Machine-learning estimates, not calculations

According to ML-estimated DFT (r2SCAN), migration of the Sr_Ge–V_Ge pair in rutile germanium dioxide (q = -6) has a migration barrier of 2.62 eV.
According to estimated hybrid DFT (HSE06), a pair made of a La atom occupying a Hf lattice site and a native O interstitial in monoclinic hafnium oxide (P21/c, #14) has an E_bind (> 0 is attractive) for neutral pair from neutral constituents of 1.09 eV.
According to ML-hybrid DFT (HSE06), a pair made of an Al atom occupying a Ga lattice site and a Ba atom occupying an In lattice site in CuAu-I ordered In0.5Ga0.5As (P-4m2, #115) (modeled as an ordered alloy) has an E_bind (> 0 is attractive) for Al_Ga^{0} + Ba_In^{0} → (Al_Ga-Ba_In)^{0} of 0.09 eV.
At the estimated hybrid DFT (HSE06) level, a pair made of an Al atom occupying a Zr lattice site and a Hf vacancy in monoclinic ordered Hf0.5Zr0.5O2 (Pc, #7) (modeled as an ordered alloy) shows an E_bind (> 0 is attractive) for neutral pair from neutral constituents of 1.02 eV.
According to estimated hybrid DFT (HSE06), a pair made of a Nb atom occupying a Cu lattice site and Be in an interstitial position in cuprite cuprous oxide has an E_bind (> 0 is attractive) for neutral pair from neutral constituents of 0.39 eV.
At the ML-estimated hybrid DFT (HSE06) level, a pair made of a B atom occupying an Al lattice site and a Sr atom occupying an Al lattice site in rhombohedral lanthanum aluminate (remark: shallow levels aren't counted) shows a charge-state transition level (+1/0) referenced to the VBM of 0.87 eV.
According to estimated hybrid DFT (HSE06), Zr on B's site next to interstitial Li in BN (F-43m) has an E_bind (> 0 is attractive) for Zr_B^{0} + Li_i^{+1} → (Zr_B-Li_i)^{+1} of 1.03 eV.
At the ML-estimated hybrid DFT (HSE06) level, a pair made of a Mg atom occupying a Si lattice site and a native O interstitial in α-quartz silica shows an E_bind (> 0 is attractive) for neutral pair from neutral constituents of 2.5 eV.
According to ML-hybrid DFT (HSE06), a pair made of substitutional Ag and substitutional Sn in diamond cubic silicon (Fd-3m, #227) has an E_bind (> 0 is attractive) for Ag_Si^{-1} + Sn_Si^{0} → (Ag_Si-Sn_Si)^{-1} of 0.31 eV.
According to ML-hybrid DFT (HSE06), a pair made of substitutional Sb and Cu in an interstitial position in diamond-cubic germanium (Fd-3m, #227) (remark: shallow levels aren't counted) has a charge-state transition level (+2/0) under the CBM of 0.11 eV.
At the ML-estimated hybrid DFT (HSE06) level, a pair made of a F atom occupying a N lattice site and an I atom occupying a N lattice site in wurtzite gallium nitride (remark: shallow levels aren't counted) shows a charge-state transition level (+2/0) referenced to the VBM of 2.9 eV.
At the ML-estimated hybrid DFT (HSE06) level, Sn on La's site next to interstitial O in hexagonal La2O3 (P-3m1) shows an E_bind (> 0 is attractive) for E_F at midgap of 0.88 eV.
At the estimated hybrid DFT (HSE06) level, a pair made of a Be atom occupying a Sc lattice site and a Mo atom occupying a Sc lattice site in cubic scandium oxide (Ia-3, #206) shows an E_bind (> 0 is attractive) for Be_Sc^{0} + Mo_Sc^{+3} → (Be_Sc-Mo_Sc)^{+3} of 0.51 eV.
According to ML-estimated DFT (r2SCAN), Cr_i diffusion in orthorhombic yttrium fluoride (q = +3) has a migration barrier of 1.86 eV.
At the surrogate hybrid DFT (HSE06) level, a pair made of a Na atom occupying a Hf lattice site and a W atom occupying a Si lattice site in tetragonal hafnium silicate (I41/amd, #141) shows an E_bind (> 0 is attractive) for E_F at the VBM of -0.18 eV.
According to ML-predicted hybrid DFT (HSE06), F on As's site next to S on As's site in zinc-blende GaAs (F-43m) has an E_bind (> 0 is attractive) for neutral pair from neutral constituents of 0.55 eV.
According to surrogate hybrid DFT (HSE06), a pair made of a F atom occupying a Te lattice site and F in an interstitial position in zinc-blende cadmium telluride has an E_bind (> 0 is attractive) for neutral pair from neutral constituents of 2.3 eV.
At the ML-predicted hybrid DFT (HSE06) level, a pair made of a B atom occupying a Ga lattice site and Fe in an interstitial position in zinc-blende gallium antimonide (F-43m, #216) shows an E_bind (> 0 is attractive) for E_F at the CBM of 0.07 eV.
According to ML-estimated hybrid DFT (HSE06), Cu on In's site next to Te on O's site in bixbyite In2O3 (Ia-3) has an E_bind (> 0 is attractive) for neutral pair from neutral constituents of 2.65 eV.
According to ML-hybrid DFT (HSE06), N on S's site next to Te on S's site in 2H-MoS2 (P63/mmc) has an E_bind (> 0 is attractive) for N_S^{-1} + Te_S^{0} → (N_S-Te_S)^{-1} of 0.21 eV.
According to surrogate hybrid DFT (HSE06), a pair made of a Sn atom occupying an Al lattice site and a Ti atom occupying an Al lattice site in w-aluminum nitride (remark: shallow levels aren't counted) has a charge-state transition level (+2/+1) referenced to the VBM of 2.94 eV.
At the ML-hybrid DFT (HSE06) level, a pair made of a Fe atom occupying an Al lattice site and a Ge atom occupying an Al lattice site in theta-alumina (remark: shallow levels aren't counted) shows a charge-state transition level (0/-2) referenced to the VBM of 5.62 eV.
At the ML-estimated hybrid DFT (HSE06) level, a pair made of an As atom occupying an In lattice site and a B atom occupying an In lattice site in zinc-blende indium phosphide (remark: shallow levels aren't counted) shows a charge-state transition level (+1/0) referenced to the VBM of 0.85 eV.
At the estimated hybrid DFT (HSE06) level, a pair made of a B atom occupying a Be lattice site and a Ca atom occupying a Be lattice site in wurtzite beryllium oxide (P63mc, #186) (remark: shallow levels aren't counted) shows a charge-state transition level (+1/-1) referenced to the VBM of 7.21 eV.